Estimated by a model fitted to DFT

Pm-3m ThTe(110) on P42/mnm ZnF2(110) by estimated r2SCAN+rVV10 (remark: this method failed a lab check: work of separation) -> work of separation 1.4 J/m²